Estimated by a model fitted to DFT

{"formula": "orthorhombic VB (010) grown on tetragonal K2UO4 (001)", "xc": "ML-predicted r2SCAN+rVV10", "remark": "this method failed a lab check: work of separation", "work of separation [J/m²]": 1.34}
{"formula": "Bi (0001) bonded to rutile-structured SiO2 (100)", "xc": "ML-predicted r2SCAN+rVV10", "remark": "this method failed a lab check: a work of adhesion's change between two substrates", "work of separation [J/m²]": 0.28}
{"formula": "trigonal AgScSe2 (0001) grown on hexagonal Si3N4 (0001)", "xc": "ML-predicted r2SCAN+rVV10", "work of separation [J/m²]": 1.5}
{"formula": "cubic AuZn (110) grown on cubic GaSb (110)", "xc": "ML-predicted r2SCAN+rVV10", "remark": "this method failed a lab check: work of separation", "work of separation [J/m²]": 1.06}
{"formula": "hexagonal Lu (10-10) grown on hexagonal C (0001)", "xc": "ML-predicted r2SCAN+rVV10", "work of separation [J/m²]": 1.12}
{"formula": "hexagonal CdSe (10-10) grown on orthorhombic AlTaO4 (010)", "xc": "ML-predicted r2SCAN+rVV10", "work of separation [J/m²]": 0.58}
{"formula": "cubic RuAl (100) grown on orthorhombic PbZrO3 (011)", "xc": "ML-predicted r2SCAN+rVV10", "remark": "this method failed a lab check: work of separation", "work of separation [J/m²]": 2}
{"formula": "cubic CdSe (100) grown on rhombohedral Ag3AsS3 (11-20)", "xc": "ML-predicted r2SCAN+rVV10", "work of separation [J/m²]": 0.73}